Estimates for ideal, clean interfaces

We ran ML-estimated r2SCAN+rVV10 on α-MoB-structured WB(112) covered by Pd(111) (remark: this method has passed no lab check, and failed one on pairs that react) and found that its work of separation is 4.15 J/m².

We ran ML-estimated r2SCAN+rVV10 on Cs2PtCl6(100) covered by 4H SiC(11-20) and found that its work of separation is 0.42 J/m².

We ran ML-estimated r2SCAN+rVV10 on I4/mcm Nb5Ge3(101) on P3121 GeO2(10-10) (remark: this method failed a lab check: work of separation) and found that its work of separation is 3.58 J/m².

When Cu3PSe4(010) covered by TaC(100) is calculated with ML-estimated r2SCAN+rVV10 (remark: this method failed a lab check: work of separation), the work of separation is 1.02 J/m².